Calculated results with some random noise added

With approximate HSE06, we obtain for the Ca_Al-Ca_Al pair in α-Al2O3 in R-3c (remark: the host may rearrange around Ca_Al–Ca_Al(+2)) a stabilization energy of the pair in Ca_Al(+1) + Ca_Al(+1) → Ca_Al–Ca_Al(+2) of 0.59 eV. With approximate HSE06, we obtain for S on the N sublattice and Ca at a site normally held by Ga on neighbouring sites in wurtzite GaN a E(+1/0) − E_VBM of 0.21 eV. With approximate HSE06, we obtain for Sc on Al's site next to Zr on Al's site in wurtzite AlN a thermodynamic charge transition level (+1/0) from the valence band of 4.32 eV. Calculations on the N_i-O_i complex in 4H-SiC in P63mc with approximate HSE06 (remark: N_i–O_i can rearrange into a lower defect; N_i can rearrange into a lower defect) yield a binding energy (positive if they attract) (between neutral defects) of 1.12 eV.